Machine-learning estimates, not calculations

With ML-HSE06 hybrid DFT, we obtain for Al on Ce's site next to Sr on Ce's site in ceria (CeO2) (Fm-3m) an E_bind (positive means attraction) for Fermi level in the middle of the gap of 0.21 eV.

With surrogate HSE06 hybrid DFT, we obtain for the Ag_Zn–Cu_Zn complex in ZnO an E_bind (positive means attraction) for Ag_Zn′ + Cu_Zn× -> (Ag_Zn–Cu_Zn)′ of 0.19 eV.

Calculations on Sbᵢ diffusion in Si (singly negative) with ML-estimated HSE06 hybrid DFT yield a migration barrier of 0.85 eV.

Calculations on the Mnᵢ–Nᵢ complex in monoclinic HfO₂ with ML-predicted HSE06 hybrid DFT (remark: shallow levels aren't counted) yield an ε(+/0) − Ev of 2.93 eV.

With estimated HSE06 hybrid DFT, we obtain for Na on W's site next to Na on W's site in 2H-WSe2 (P63/mmc) (remark: shallow levels aren't counted) an acceptor ionization energy (0/-) of 0.49 eV.

Calculations on the Hf_Al–Liᵢ complex in AlN with ML-HSE06 hybrid DFT (remark: shallow levels aren't counted) yield an ε(+/0) − Ev of 4.54 eV.

Calculations on the Be_Si–Pt_C complex in 4H-SiC with ML-predicted HSE06 hybrid DFT yield an E_bind (positive means attraction) for neutral pair from neutral constituents of 4.64 eV.

Calculations on Mnᵢ diffusion in rhombohedral LaAlO₃ (doubly positive) with ML-predicted r2SCAN meta-GGA yield a migration barrier of 1.49 eV.

Calculations on the Se–vacancy pair moving on the Ni sublattice in fluorite-type NiSi₂ with ML-predicted r2SCAN meta-GGA yield a migration barrier of 3.03 eV.

Calculations on the Ti_B–Va_B complex in hexagonal BN with surrogate HSE06 hybrid DFT yield an E_bind (positive means attraction) for Ti_B• + Va_B× -> (Ti_B–Va_B)• of 2.42 eV.

With ML-predicted HSE06 hybrid DFT, we obtain for B on C's site next to interstitial O in C (Fd-3m) (remark: shallow levels aren't counted) an acceptor ionization energy (0/-) of 1.14 eV.

With ML-estimated HSE06 hybrid DFT, we obtain for the Sr_Hf–Sr_Zr complex in monoclinic ordered Hf₀.₅Zr₀.₅O₂ (Pc, #7) (modeled as an ordered alloy) (remark: shallow levels aren't counted) an ε(0/2-) − Ev of 1.38 eV.

Calculations on the Li_Al–Oᵢ complex in alpha-Al₂O₃ (R3̄c, #167) with estimated HSE06 hybrid DFT yield an E_bind (positive means attraction) for Li_Al′′ + Oᵢ′′ -> (Li_Al–Oᵢ)′′′′ of -0.89 eV.

Calculations on the Feᵢ–Hᵢ complex in AlAs with ML-estimated HSE06 hybrid DFT yield an E_bind (positive means attraction) for Feᵢ• + Hᵢ′ -> (Feᵢ–Hᵢ)× of 1 eV.

With estimated HSE06 hybrid DFT, we obtain for Te on O's site next to interstitial H in MgO (Fm-3m) an E_bind (positive means attraction) for Fermi level at the valence band maximum of -0.93 eV.

Calculations on the Na_Ga–Nb_Ga complex in monoclinic Ga₂O₃ with ML-estimated HSE06 hybrid DFT (remark: shallow levels aren't counted) yield an acceptor ionization energy (0/-) of 3.68 eV.